Estimates for ideal, clean interfaces

Calculations on tetragonal Nb5Ge3 (110)/rhombohedral Pt2Te3 (0001) with estimated r²SCAN+rVV10 yield a work of separation of 1.86 J/m².

Calculations on Im-3m Fe(110) on C2/m NbTe2(10-1) with estimated r²SCAN+rVV10 yield a work of separation of 1.76 J/m².

Calculations on fcc Cu (100)/orthorhombic SrSnO3 (010) with estimated r²SCAN+rVV10 (remark: this method failed a lab check: work of separation) yield a work of separation of 1.76 J/m².

With estimated r²SCAN+rVV10, we obtain for tetragonal MnIr (110)/cubic MgAu (110) a work of separation of 3.03 J/m².

With estimated r²SCAN+rVV10, we obtain for rhombohedral NdAlO3 (10-14)/cubic GaP (110) a work of separation of 0.97 J/m².

Calculations on orthorhombic PdF4 (100)/cubic SrCl2 (111) with estimated r²SCAN+rVV10 yield a work of separation of 0.99 J/m².

With estimated r²SCAN+rVV10, we obtain for cubic PtAl (111)/hexagonal InN (0001)B (remark: this method failed a lab check: work of separation) a work of separation of 3.61 J/m².

With estimated r²SCAN+rVV10, we obtain for Ir (001) on top of Mo2N (100) (remark: this method has passed no lab check, and failed one on pairs that react) a work of separation of 4.75 J/m².

With estimated r²SCAN+rVV10, we obtain for tetragonal Hf5Te4 (100)/monoclinic Gd3BiO3 (20-1) (remark: this method failed a lab check: work of separation) a work of separation of 1.58 J/m².

With estimated r²SCAN+rVV10, we obtain for C40 NbGe2 (10-11)/tetragonal TiGa3 (112) a work of separation of 2.37 J/m².

With estimated r²SCAN+rVV10, we obtain for perovskite YScO3 (001)/trigonal Sm2O2Se (01-11) a work of separation of 1.35 J/m².

With estimated r²SCAN+rVV10, we obtain for CsCl-type PrHg (110)/cubic LaRu2 (111) a work of separation of 2.37 J/m².